{"formula": "amorphous Si₀.₇₈Al₀.₂₂O₁.₃₇N₀.₃₄", "xc": "ML-r²SCAN+rVV10", "remark": "a learned potential made the glass", "density [g/cm³]": 2.55}
{"formula": "EuPd₂Sn", "sg": "Pnma", "case": "neutral Vac(Sn) defect, Sn-rich", "xc": "ML-r²SCAN", "defect formation enthalpy ΔH_f [eV]": 2.31}
{"formula": "HfMnO₄(OH)", "sg": "P2₁/c", "case": "(001) facet", "xc": "ML-r²SCAN+U", "valence band maximum below the vacuum level [eV]": 7.18}
{"formula": "Ba₂Mg₂Ga₁₅Bi₂Rh", "sg": "Pnma", "xc": "ML-r²SCAN", "estimated band-gap energy [eV]": 0.00}
{"formula": "Li₃In₂₁S₃₂", "sg": "Ibam", "xc": "ML-r²SCAN", "formation energy [eV per atom]": -0.82}
{"formula": "SnSb₂Te₄(0001) with a CuInS₂(101) overlayer", "xc": "ML-r²SCAN+rVV10 with HSE06 band edges", "band offset VBM(CuInS₂) − VBM(SnSb₂Te₄) [eV]": -0.68}
{"formula": "TaZrNiZn", "sg": "P4mm", "xc": "ML-r²SCAN", "plasma frequency ω_p [eV]": 4.05}
{"formula": "PtGeSe(010) deposited on SrTiN₂(001)", "xc": "ML-r²SCAN+rVV10", "remark": "this method failed a lab check", "work of separation per unit area [J/m²]": 0.66}
{"formula": "InAlN₂", "sg": "Pna2₁", "case": "C(N) defect", "xc": "ML-HSE", "remark": "further charges may be stable", "ε(0/-1) − E_v [eV]": 1.34}
{"formula": "Sc₃(SeO₃)₄F", "sg": "P6₃", "xc": "ML-r²SCAN", "formation energy [eV per atom]": -2.11}
{"formula": "Ba₅Bi₃(0001) surface", "sg": "P6₃/mcm", "xc": "ML-r²SCAN", "work function [eV]": 1.83}
{"formula": "CaAlH5", "sg": "P21/c", "xc": "ML-r²SCAN", "estimated band-gap energy [eV]": 3.01}
{"formula": "film of largely disordered TiSr on a-HfSiO₄", "xc": "ML-r²SCAN", "remark": "a learned potential made the glass; this method failed a lab check", "eWF [eV]": 3.58}
{"formula": "La2GaTe", "sg": "P4/mmm", "case": "neutral Ga vacancy, Ga-rich", "xc": "ML-r²SCAN", "defect formation enthalpy ΔH_f [eV]": 1.10}
{"formula": "CaAgRhS₃", "sg": "P2₁/m", "case": "Ca(Rh) defect", "xc": "ML-r²SCAN with HSE06 band edges", "remark": "further charges may be stable", "ε(0/-1) − E_v [eV]": 0.08}
{"formula": "NaPd(001) surface", "sg": "Pnma", "xc": "ML-r²SCAN", "work function [eV]": 2.78}
{"formula": "I4/mmm Hf3Te2(001) on P31c Ge3N4(10-10)", "xc": "ML-r²SCAN+rVV10", "remark": "this method failed a lab check", "work of separation per unit area [J/m²]": 0.67}
{"formula": "Ag(110)/1L-SnSe", "xc": "ML-r²SCAN+rVV10 with HSE06 band edges", "remark": "this method failed a lab check", "Φ_Bn [eV]": 0.58}
{"formula": "HfN(100)/1L-WS₂", "xc": "ML-r²SCAN+rVV10", "unrelaxed work of separation W_sep [J/m²]": 1.25}
{"formula": "Hf₅Zr₂TiN₅", "sg": "P1̄", "xc": "ML-GGA-PBEsol", "shear modulus of elasticity [GPa]": 120}
{"formula": "Sr₂Ni₇Te₁₂Pd", "sg": "Pmm2", "xc": "ML-r²SCAN+rVV10", "shear modulus of elasticity [GPa]": 21.6}
{"formula": "Ca₄Mg₂Cd₃B₆O₁₈", "sg": "Ccce", "xc": "ML-r²SCAN0", "remark": "without LO-TO splitting", "top zone-centre optical mode [cm⁻¹]": 1337}
{"formula": "Be₂InNpS₆", "sg": "P2₁/c", "xc": "ML-r²SCAN", "total (electronic + ionic) dielectric constant": 16.7}
{"formula": "NaMg₆GaO₈", "sg": "P4/mmm", "xc": "ML-r²SCAN", "estimated band-gap energy [eV]": 3.48}